Estimates from a network trained on simulations for possibly hypothetical materials (not calculations).

LiAc(CO₃)₂ (P1̄)
functional: ML-r²SCAN
effective mass of holes in the c direction: 4.1 m0

Cs6Ni3Sn2GeS12 (Fddd)
functional: ML-r2SCAN+rVV10
effective mass of holes in the c direction: 18.0 m0

indium(III) arsenate (InAsO₄) (I4̄)
functional: ML-r2SCAN+rVV10
effective mass of holes in the c direction: 7.9 m0

Nd3AgSiSe7 (P63)
functional: ML-r²SCAN
effective mass of holes in the c direction: 2.28 m0

CaMgH₄ (Cmc2₁)
functional: ML-r²SCAN
effective mass of holes in the c direction: 0.75 m0

Cs2Bi2MnTe5 (Pnma)
functional: ML-r2SCAN+rVV10
effective mass of holes in the c direction: 3.4 m0

strontium sulphate (SrSO₄) (Ima2)
functional: ML-r²SCAN
effective mass of holes in the c direction: 7.3 m0

CsY3In3SbO12 (Cm)
functional: ML-r²SCAN
effective mass of holes in the c direction: 7.0 m0

ZnClBr (Ima2)
functional: ML-r2SCAN+rVV10
effective mass of holes in the c direction: 3.4 m0

Yb₂O₂(CN₂) (P3̄m1)
functional: ML-r²SCAN
effective mass of holes in the c direction: 4.1 m0

CsSnWO5F (C2)
functional: ML-r²SCAN
effective mass of holes in the c direction: 5.7 m0

Sr₃Y₄O₉ (R32)
functional: ML-r²SCAN
effective mass of holes in the c direction: 2.23 m0

Gd₅Mg₂AlSi₃O₁₇ (Cmce)
functional: ML-r²SCAN
effective mass of holes in the c direction: 5.2 m0

Ca₃Hf₂Zn₇O₁₄ (I4₁/amd)
functional: ML-r²SCAN
effective mass of holes in the c direction: 5.1 m0

GeYAgO₂Se (Cmcm)
functional: ML-r2SCAN+rVV10
effective mass of holes in the c direction: 1.01 m0

Mg3Mn2CrBi2O12 (P-6c2)
functional: ML-r2SCAN+U
effective mass of holes in the c direction: 4.0 m0